Within ML-r²SCAN, Ir₃AgB (space group Pm-3m) is found to have an ε2^inter(3 eV) of 13.6. Mg₃Sc₂Be₃Rh₂O₁₂ (space group C2/c) was studied in ML-r²SCAN, where its estimated minimum direct energy gap equals 2.04 eV. SrYAl₂Zn₂In₂Sn₂ (space group I-4m2) was studied in ML-r²SCAN, where its characteristic Debye temperature Θ equals 251 K. Within ML-r²SCAN, NiInSn₂ (space group Cmcm) is found to have a 650 nm reflectance of 68.9 %. Within ML-r²SCAN, Nd4Lu4Si2C7 (space group R-3m) is found to have a mean atomic volume of 17.4 Å3/atom. Sc2Ga19Sb2 (space group P4/m) was studied in ML-r²SCAN, where its energy of cohesion equals 2.97 eV per atom. Within ML-r²SCAN, F₂Au₆Y (space group P4₂/mnm) is found to have an electronic density of states at the Fermi level N(EF) of 0.196 per eV per atom. Within ML-r2SCAN+U shifted to the HSE06 gap, NaCoPdO4 (space group Imma) is found to have a direct contribution to the absorption coefficient at 589 nm of 0.0 per μm. Within ML-r²SCAN, BaTa2O6 (space group P-31m) (at 300 K) is found to have a 50% quantile of the κL-weighted phonon frequency distribution of 53.5 1/cm. Within ML-r2SCAN shifted to the HSE06 gap, LaLuO₃ (space group R-3) is found to have a direct contribution to the absorption coefficient at 589 nm of 0.0 per μm. SrCu₆N₂ (space group P2/m) was studied in ML-r²SCAN, where its ε2^inter(1 eV) equals 10.2. Within ML-r2SCAN+rVV10, ZrAlP2S6 (space group R3) is found to have an estimated slope of the minimum direct gap vs. ln(V/V0) of 0.63 eV. Within ML-r²SCAN, Li₅Fe₃Zr₂S₁₀ (space group P1) is found to have a density of 3.21 g cm⁻³. Ba2NbPt4Sn3 (space group P-4m2) was studied in ML-r²SCAN, where its VLT (10 nm film) equals 31.0 %. Within ML-r²SCAN, La₂BiScO₆ (space group P2₁/c) (T = 300 K) is found to have a percentage contribution of four-phonon processes to the scattering of heat-carrying phonons of 12.1. SrSc2SnO6 (space group R3) was studied in ML-r²SCAN, where its largest phonon frequency in the Brillouin zone equals 683 1/cm. Y10Zr3B6Ru18Pt9 (space group P4/mbm) was studied in ML-r²SCAN, where its √⟨v_F²⟩ equals 3.62 ×10⁵ m/s. Within ML-r2SCAN+rVV10 with HSE06 band edges, In on Cd's site in CdZnTe2 (space group P-4m2) (remark: further charges may be stable) is found to have a (0/−) CTL below the CBM of 0.04 eV. Ti₅ZnCoPtRh₅W (space group C2) was studied in ML-r²SCAN, where its ρ0λ along the best axis equals 19.7 ×10⁻¹⁶ Ω m². Within ML-r²SCAN, FeRh₂Ga₃ (space group P4/mmm) is found to have a magnetization M of 0.001 μ_B/atom. Within ML-r²SCAN, Au₆SbO₁₂ (space group R-3) is found to have a vibrational free energy at 100 K of 60.5 meV/atom. NiPd6B (space group R-3) was studied in ML-r²SCAN, where its ε2^inter(0.75 eV) equals 62. Within ML-r²SCAN, CaLa₂GaO (space group P4/mmm) is found to have an electronic density of states at the Fermi level N(EF) of 0.463 per eV per atom. Within ML-r²SCAN, CaZrPt₂ (space group P4/mmm) is found to have a real relative permittivity (n² − k²) at 633 nm of -5.1. Within ML-r²SCAN, La₂Ni₃ZnP₄ (space group P-4m2) is found to have a 450 nm reflectance of 45.6 %. SnFeOSe (space group Pnma) was studied in ML-r²SCAN, where its spacing of the two lowest conduction bands in the spin channel of the CBM equals 0.02 eV. Within ML-r2SCAN shifted to the HSE06 gap, SrAg₂GeSeS₃ (space group P1) is found to have a birefringence Δn at 589 nm of 0.242. Th3Y2N3 (space group P2/m) was studied in ML-r²SCAN, where its Young's modulus equals 138 GPa. LiMg₂LaF₈ (space group I4/mmm) was studied in ML-r²SCAN, where its mean atomic volume equals 12.2 Å3/atom. NaGa₂Hf₂As₅ (space group P6₃mc) was studied in ML-r²SCAN, where its mean atomic volume equals 22.5 Å3/atom. Within ML-r²SCAN, Ca₆PtO₈ (space group Fm-3m) (T = 300 K) is found to have a coherences' conductivity κC as a percentage of total lattice thermal conductivity of 3.5. Zn₁₅Fe₂Te₁₂S₅ (space group R3m) was studied in ML-r2SCAN+rVV10 and r2SCAN, where its effective e33 along the optimum direction equals 0.05 C/m2.